# Learned estimates of DFT results for known or invented materials (not calculations)

melt-quenched amorphous Ga5Ge8Sb12Se75 (at.%) | an ML model of a learned potential | mass density: 4.53 g/cc
amorphous Si60Y40 oxynitride with 36% N | an ML model of a learned potential | mass density: 3.84 g/cc
melt-quenched amorphous As39Te61 (at.%) | an ML model of a learned potential | mass density: 5.47 g/cc
amorphous Si95Sr5 oxynitride with 20% N | an ML model of a learned potential | mass density: 2.54 g/cc
melt-quenched amorphous MgO–SiO2–Al2O3 (50 mol% MgO, 33.7 mol% SiO2, 16.3 mol% Al2O3) | an ML model of a learned potential | mass density: 2.72 g/cc
melt-quenched amorphous Ga2O3–La2O3 (94 mol% Ga2O3, 6 mol% La2O3) | an ML model of a learned potential | mass density: 4.43 g/cc
amorphous Ge7Si4Te82Se7 | an ML model of a learned potential | mass density: 5.38 g/cc
amorphous Si48Al31Sr21 oxide | an ML model of a learned potential | mass density: 2.91 g/cc
melt-quenched amorphous Si20Sb11S69 (at.%) | an ML model of a learned potential | mass density: 2.27 g/cc
melt-quenched amorphous Ge8Si11Se81 (at.%) | an ML model of a learned potential | mass density: 3.69 g/cc
melt-quenched amorphous Ga33Ge44As18Te5 (at.%) | an ML model of a learned potential | mass density: 4.93 g/cc
amorphous Se80Ta20 oxide | an ML model of a learned potential | mass density: 4.37 g/cc